1. WCa6O6F6 [R-3, #148]: ML-r²SCAN+rVV10 bulk elastic modulus 102 GPa